Surrogate-model predictions

CsCl-type TbMg (100) deposited on cubic antiperovskite Na$_3$OCl (100)
functional: ML-predicted r2SCAN+rVV10
remark: this method failed a lab check: work of separation
work of separation: 2 J/m^2

hexagonal YSi$_2$ (10-11) deposited on orthorhombic Pb$_2$OClF (001)
functional: ML-predicted r2SCAN+rVV10
remark: this method failed a lab check: work of separation
work of separation: 1 J/m^2

cubic PtSn$_2$ (110) deposited on cubic PdCu$_3$ (100)
functional: ML-predicted r2SCAN+rVV10
work of separation: 2.5 J/m^2

cubic ScPt$_3$ (100) deposited on orthorhombic TiGe$_2$ (111)
functional: ML-predicted r2SCAN+rVV10
work of separation: 3.4 J/m^2

tetragonal Sn (101) deposited on rhombohedral CuInO$_2$ (01-12)
functional: ML-predicted r2SCAN+rVV10
remark: this method failed a lab check: work of separation
work of separation: 1 J/m^2

tetragonal CoGa$_3$ (001) deposited on tetragonal InGaAs$_2$ (100) [zincblende (110)]
functional: ML-predicted r2SCAN+rVV10
remark: this method failed a lab check: work of separation
work of separation: 1.5 J/m^2

B2 PrCd (110) deposited on chalcopyrite CaGeN$_2$ (110)
functional: ML-predicted r2SCAN+rVV10
remark: this method failed a lab check: work of separation
work of separation: 2.1 J/m^2

P6222 NbSi2(10-10) on Fm-3m Fe3Al(110)
functional: ML-predicted r2SCAN+rVV10
work of separation: 3.6 J/m^2